formula  symmetry  case  functional  κ_lat [W m⁻¹ K⁻¹]
F12S2Sn  Pnnm  at 300 K  ML-r2SCAN+rVV10  0.66